# Estimates from a network trained on simulations for possibly hypothetical materials (not first-principles results)

We ran ML-r2SCAN meta-GGA on tetragonal YRuIrW2 in I-4m2, no. 119 and found that its spectral width of the hyperbolic regime is 0.000 eV. We ran ML-r2SCAN meta-GGA on tetragonal Sc6Co5PdPt4 in P4/mnc, no. 128 and found that its spectral width of the hyperbolic regime is 0.000 eV. When rhombohedral Mg2HfRu9 in R-3m, no. 166 is calculated with ML-r2SCAN meta-GGA, the spectral width of the hyperbolic regime is 0.000 eV. When monoclinic ZnTi5N5 in C2/m, no. 12 is calculated with ML-r2SCAN meta-GGA, the spectral width of the hyperbolic regime is 0.000 eV. We ran ML-r2SCAN meta-GGA on Ta6V3FeB10W6 in P4/mmm and found that its spectral width of the hyperbolic regime is 0.000 eV. When Sc2MgInN in P4/mmm is calculated with ML-r2SCAN meta-GGA, the spectral width of the hyperbolic regime is 0.000 eV. When hexagonal ScCu3Zn2 in P63/mmc, no. 194 is calculated with ML-r2SCAN meta-GGA, the spectral width of the hyperbolic regime is 0.000 eV. We ran ML-r2SCAN meta-GGA on orthorhombic Sc3Zn4Si4 in Immm, no. 71 and found that its spectral width of the hyperbolic regime is 0.000 eV. When tetragonal Mn5Sn3 in I4/mcm, no. 140 is calculated with ML-r2SCAN meta-GGA, the spectral width of the hyperbolic regime is 0.000 eV. When tetragonal CaNdTlB4Os4 in P42/n, no. 86 is calculated with ML-r2SCAN meta-GGA, the spectral width of the hyperbolic regime is 0.000 eV. When monoclinic PtIn2 in C2/m, no. 12 is calculated with ML-r2SCAN meta-GGA, the spectral width of the hyperbolic regime is 0.000 eV. We ran ML-r2SCAN meta-GGA on Mg12Zn4Ag7Te in Cmcm and found that its spectral width of the hyperbolic regime is 0.000 eV. We ran ML-r2SCAN meta-GGA on Zr8Sn7GeIr8 in P-62c and found that its spectral width of the hyperbolic regime is 0.000 eV. When In3BiS2 in Pmn21 is calculated with ML-r2SCAN+rVV10, the spectral width of the hyperbolic regime is 0.000 eV. When orthorhombic Pb3AsO in Cmcm, no. 63 is calculated with ML-r2SCAN+rVV10, the spectral width of the hyperbolic regime is 0.121 eV. We ran ML-r2SCAN meta-GGA on orthorhombic Y2GaSn in Amm2, no. 38 and found that its spectral width of the hyperbolic regime is 0.001 eV. We ran ML-r2SCAN meta-GGA on tetragonal La2Zn4AgNb3 in P-4m2, no. 115 and found that its spectral width of the hyperbolic regime is 0.000 eV. We ran ML-r2SCAN meta-GGA on trigonal La7Ti6S2N11 in P-3m1, no. 164 and found that its spectral width of the hyperbolic regime is 0.000 eV. When orthorhombic Ca3Ni3Ga8 in Immm, no. 71 is calculated with ML-r2SCAN meta-GGA, the spectral width of the hyperbolic regime is 0.000 eV. When orthorhombic ScInGaSiGe2 in Cmm2, no. 35 is calculated with ML-r2SCAN meta-GGA, the spectral width of the hyperbolic regime is 0.000 eV. When tetragonal V5Zn4Re in P4/mmm, no. 123 is calculated with ML-r2SCAN meta-GGA, the spectral width of the hyperbolic regime is 0.000 eV. We ran ML-r2SCAN meta-GGA on PdAsTe in Pca21 and found that its spectral width of the hyperbolic regime is 0.000 eV. We ran ML-r2SCAN+rVV10 on rhombohedral BaCuPtAl in R3m, no. 160 and found that its spectral width of the hyperbolic regime is 0.000 eV. When rhombohedral MgSbAs in R3m, no. 160 is calculated with ML-r2SCAN+rVV10, the spectral width of the hyperbolic regime is 0.016 eV.